Rough figures, taken from calculations and perturbed at random

Formula & Symmetry & System & Theory & Remark & Result \\
\hline
diamond cubic Si & Fd-3m & As on Si's site next to Ge on Si's site & approximate HSE06 & - & binding energy (positive if they attract) (between neutral defects) 0.15 eV \\
hafnon, HfSiO4 & - & Al_Si substitution paired with a Si_Hf substitution & approximate HSE06 & Al_Si–Si_Hf can rearrange into a lower defect & pair binding energy (Al_Si(-1) + Si_Hf(-1) → Al_Si–Si_Hf(-2)) 0.32 eV \\